# Machine-learning estimates for possibly hypothetical materials (not simulated directly)

CdSe(10-10) with a Zr5Si3 overlayer / ML-r2SCAN with HSE06 band edges (remark: this method failed a lab check) / electron Schottky barrier -0.24 eV
AlN(0001) with a ZrAl3 overlayer / ML-r2SCAN with HSE06 band edges (remark: this method failed a lab check) / electron Schottky barrier 2.57 eV
GaN(10-10) with a Pt2Si overlayer / ML-r2SCAN with HSE06 band edges (remark: this method failed a lab check) / electron Schottky barrier 0.77 eV
ScB2 on 4H-SiC(000-1) / ML-r2SCAN with HSE06 band edges (remark: this method failed a lab check) / electron Schottky barrier 0.75 eV
6H-SiC(0001) with an ErAs overlayer / ML-r2SCAN with HSE06 band edges (remark: this method failed a lab check; 4f levels left out) / electron Schottky barrier 1.39 eV
ZrC on Ge(001) / ML-r2SCAN with HSE06 band edges (remark: this method failed a lab check) / electron Schottky barrier 0.41 eV
AlSb(110) with a Mo2N overlayer / ML-r2SCAN with HSE06 band edges (remark: this method failed a lab check) / electron Schottky barrier 0.90 eV
YCu2 on β-Ga2O3(001) / ML-r2SCAN with HSE06 band edges (remark: this method failed a lab check) / electron Schottky barrier -0.04 eV
O-terminated diamond(001) with a ZrCo2 overlayer / ML-r2SCAN with HSE06 band edges (remark: this method failed a lab check) / electron Schottky barrier 3.43 eV
GaN(0001) with an YZn overlayer / ML-r2SCAN with HSE06 band edges (remark: this method failed a lab check) / electron Schottky barrier 0.82 eV
c-BN(001) with a Cd overlayer / ML-r2SCAN with HSE06 band edges (remark: this method failed a lab check) / electron Schottky barrier 3.15 eV
TiB on AlGaN2(0001) / ML-r2SCAN with HSE06 band edges (remark: this method failed a lab check) / electron Schottky barrier 1.14 eV
Ni2In on BP(110) / ML-r2SCAN with HSE06 band edges (remark: this method failed a lab check) / electron Schottky barrier 1.35 eV
6H-SiC(0001) with a CaBi2 overlayer / ML-r2SCAN with HSE06 band edges (remark: this method failed a lab check) / electron Schottky barrier 1.05 eV
6H-SiC(000-1) with a Mo overlayer / ML-r2SCAN with HSE06 band edges (remark: this method failed a lab check) / electron Schottky barrier 1.11 eV
Ge(111) with a Co2B overlayer / ML-r2SCAN with HSE06 band edges (remark: this method failed a lab check) / electron Schottky barrier 0.61 eV